Estimated by a model fitted to DFT

## Sr2Nb2O7(010) with a Pd2B(010) overlayer
estimated r2SCAN+rVV10 results
remark: this method failed a lab check: work of separation
interface separation energy: 0.75 J m-2

## NbRu(110) with a Nb3S4(11-20) overlayer
estimated r2SCAN+rVV10 results
interface separation energy: 2.64 J m-2

## CaZrO3(001) with a RbO(001) overlayer
estimated r2SCAN+rVV10 results
interface separation energy: 0.26 J m-2

## F-43m BP(110) on I-42d ZnSnSb2(110)
estimated r2SCAN+rVV10 results
interface separation energy: 1.07 J m-2

## Y2BiO2(101) with a hexagonal YSi2(11-20) overlayer
estimated r2SCAN+rVV10 results
interface separation energy: 1.17 J m-2

## SnS2(0001) with a K3Bi(0001) overlayer
estimated r2SCAN+rVV10 results
interface separation energy: 0.58 J m-2

## hexagonal NbN(10-12) with a CaAg(111) overlayer
estimated r2SCAN+rVV10 results
interface separation energy: 3.09 J m-2

## β-Co(100) with an Au(111) overlayer
estimated r2SCAN+rVV10 results
interface separation energy: 3.28 J m-2

## TlInSe2(110) with a Mg2Si(110) overlayer
estimated r2SCAN+rVV10 results
interface separation energy: 1.04 J m-2

## P6/mmm YGa2(11-20) on Pnma MoGe2(100)
estimated r2SCAN+rVV10 results
interface separation energy: 2.47 J m-2

## Ba2In2O5(100) with a ZrSi(010) overlayer
estimated r2SCAN+rVV10 results
remark: this method failed a lab check: work of separation
interface separation energy: 2.12 J m-2

## TmMg(100) with a ThSe(100) overlayer
estimated r2SCAN+rVV10 results
interface separation energy: 1.55 J m-2